Machine-learning estimates, not calculations

{"compound": "4H-SiC", "system": "substitutional Sc on the Si site paired with a single O atom replacing C at nearest-neighbour distance", "method": "surrogate HSE06", "binding energy (positive if they attract) (O_C(+1) + Sc_Si(-1) → O_C–Sc_Si(0)) [eV]": 2}
{"compound": "monoclinic HfO2", "system": "Mg on the Hf sublattice paired with one Cd atom in place of a host Hf atom at nearest-neighbour distance", "method": "ML-estimated HSE06", "binding energy with pair and constituents neutral [eV]": 0.95}
{"compound": "corundum (Al2O3)", "system": "Fe on Al's site next to Si on O's site", "method": "ML-estimated HSE06", "binding energy (positive if they attract) (Fe_Al(-1) + Si_O(0) → Fe_Al–Si_O(-1)) [eV]": 1.76}
{"compound": "sphalerite-type CdTe", "system": "Br_Te substitutional defect immediately neighbouring the C-on-Te substitution", "method": "ML-predicted HSE06", "binding energy (positive if they attract) (Fermi level at mid-gap) [eV]": 0.63}
{"compound": "wurtzite AlN", "system": "La on Al's site next to Sc on Al's site", "method": "estimated HSE06", "remark": "shallow levels aren't counted", "0/-1 thermodynamic level (from VBM) [eV]": 5.53}
{"compound": "CoSi2", "space_group": "Fm-3m", "system": "Ag_Si bound to a nearest-neighbour Si vacancy, fluorite-type", "method": "ML-r2SCAN", "migration barrier [eV]": 1.84}
{"compound": "germanium", "system": "complex of Bi substituting for Ge and an interstitial O atom at nearest-neighbour separation", "method": "ML-HSE06", "stabilization energy of the pair in Bi_Ge(+1) + O_i(0) → Bi_Ge–O_i(+1) [eV]": 0.01}
{"compound": "GaAs", "system": "Sr_Ga-V_Ga pair, q = -4, zinc-blende", "method": "ML-r2SCAN", "kinetic barrier to long-range diffusion [eV]": 2.38}
{"compound": "CaF2", "system": "interstitial Sn atom carrying total charge +2, fluorite-type", "method": "estimated HSE06", "long-range migration barrier [eV]": 1.67}
{"compound": "zircon, ZrSiO4", "system": "nearest-neighbor pair of an extra, interstitial copper atom and interstitial copper", "method": "surrogate HSE06", "stabilization energy of the pair in Cu_i(+1) + Cu_i(+2) → Cu_i–Cu_i(+3) [eV]": -0.31}
{"compound": "rock-salt MgO", "system": "Sr in place of one Mg atom beside Sc substituting for Mg", "method": "ML-HSE06", "remark": "shallow levels aren't counted", "transition level above valence band (+1/0) [eV]": 6.18}
{"compound": "bixbyite In2O3", "system": "Sb at a site normally held by In in the first coordination shell of the Na_i defect", "method": "estimated HSE06", "binding energy (positive if they attract) (Sb_In(+2) + Na_i(+1) → Sb_In–Na_i(+3)) [eV]": -0.69}
{"compound": "hexagonal La2O3", "system": "one C atom in place of a host O atom as a nearest neighbour of Si on the La sublattice", "method": "ML-estimated HSE06", "remark": "shallow levels aren't counted", "location of ε(-1/-3) above the valence band edge [eV]": 4.96}
{"compound": "wurtzite GaN", "system": "hafnium in place of one gallium atom beside germanium substituting for gallium", "method": "ML-HSE06", "complex binding energy for total charge +2 [eV]": -0.44}
{"compound": "β-Ga2O3", "system": "interstitial N atom directly beside one Zr atom in place of a host Ga atom", "method": "surrogate HSE06", "complex binding energy with E_F at the conduction band's bottom [eV]": 1.06}
{"compound": "InGaZnO4", "space_group": "P2/m", "system": "B_In-Sr_Ga complex, an ordered alloy", "method": "ML-HSE06", "binding energy associated with B_In(0) + Sr_Ga(0) → B_In–Sr_Ga(0) [eV]": 1.05}